Estimates, from a fitted model

# ML-estimated compression modulus [GPa]; ML-estimated total thermal conductivity [W/(m K)]; ML-estimated heat of formation [eV atom⁻¹]; ML-estimated rigidity modulus [gigapascals]
LuGe₁₂ | 77 14.5 -0.11 43.7
CaSnF₆ | 11 4.03 -3.30 14.9
La₄Mg₃O₁₀ | 130 3.68 -3.44 78
ZrMoCu | 160 31.3 -0.13 64
Hg(CGa)₂ | 110 9.0 0.30 66
LiTm(TeO4)2 (P21/m) | 110 2.91 -1.94 51
ScCo4In12 | 80 9.6 -0.17 46.7
Li₂Cr₄O₁₃ | 25 3.06 -1.74 15.2